{"compound": "Hg in Ir at 650 K", "method": "ML-DFT-r2SCAN", "free energy of grain boundary segregation [eV]": -0.98}
{"compound": "LaCuS2", "space_group": "P21/c, no. 14", "system": "Zn atom occupying a Cu lattice site", "method": "ML-DFT-HSE06", "remark": "further charges may be stable", "(+1/0) donor level above the valence band [eV]": 2.11}
{"compound": "a-Hf0.9Lu0.1O1.95/4H-SiC heterojunction", "method": "ML-r2SCAN with hybrid band edges", "remark": "a learned potential made the glass; this method failed a lab check", "Ec(Hf0.9Lu0.1O1.95) - Ec(4H-SiC) [eV]": 0.83}
{"compound": "Ti7GeSO7", "space_group": "Pm-3m", "method": "ML-DFT-r2SCAN", "estimated energy band gap [eV]": 0.00}